Compound  Symmetry  Theory  Modulus of rigidity (G) [GPa]
CuHg2InS4  I-42m  ML-r²SCAN  19.4
Ta7Ge2Se  Pmm2  ML-r²SCAN  80
K3Cr2O5(OH)5  Pnma  ML-r2SCAN+rVV10  12.2
V3Ni4Pt6  P-1  ML-r²SCAN  101
Nb3CdB4  P-6m2  ML-r²SCAN  127
RbCa2(N3)5  P2/c  ML-r²SCAN  16.4
Y8Ge5Bi  F-43c  ML-r²SCAN  36.2
Cu3MgSe4  Pm  ML-r²SCAN  15.1